Surrogate-model predictions

ML-estimated r2SCAN+rVV10 gives the orthorhombic Pt₃Ge₂(100)/hexagonal Ru₇B₃(10-10) interface a work of separation per unit area of 3.7 J/m2.
ML-estimated r2SCAN+rVV10 predicts that the tetragonal BaMoO₄(001)/cubic LiBr(100) interface has a work of separation per unit area of 0.6 J/m2.
ML-estimated r2SCAN+rVV10 predicts that Fd-3m MgAl2O4(100) on P-3m1 MgBe2N2(10-11) has a work of separation per unit area of 1.5 J/m2.
ML-estimated r2SCAN+rVV10 predicts that the hexagonal La(0001)/hexagonal LaZn₅(0001) interface has a work of separation per unit area of 2.6 J/m2.
ML-estimated r2SCAN+rVV10 gives the cubic Na(100)/cubic Ta(110) interface a work of separation per unit area of 1.2 J/m2.
ML-estimated r2SCAN+rVV10 predicts that the W(100) (Im-3m)/tetragonal TiAlN₂(110) [rock salt (100)] interface has a work of separation per unit area of 3.3 J/m2.
ML-estimated r2SCAN+rVV10 predicts that the hexagonal Pt₂Ge(11-21)/cubic YNiSb(110) interface (remark: this method failed a lab check: work of separation) has a work of separation per unit area of 2.5 J/m2.
ML-estimated r2SCAN+rVV10 predicts that the cubic SrTl(100)/cubic InP(100) interface (remark: this method failed a lab check: work of separation) has a work of separation per unit area of 2.2 J/m2.
ML-estimated r2SCAN+rVV10 gives Pnma PdSi(101) on I4/mcm Ni2B(101) a work of separation per unit area of 3.5 J/m2.
ML-estimated r2SCAN+rVV10 predicts that Fm-3m ScSb(100) on F-43m ZnS(110) (remark: this method failed a lab check: work of separation) has a work of separation per unit area of 0.4 J/m2.
ML-estimated r2SCAN+rVV10 gives Pm-3m NbO(100) on P6/mmm AlB2(10-11) a work of separation per unit area of 3.5 J/m2.
ML-estimated r2SCAN+rVV10 gives the monoclinic Pt₅Se₄(001)/cubic Mo₃Al₂C(100) interface a work of separation per unit area of 2.5 J/m2.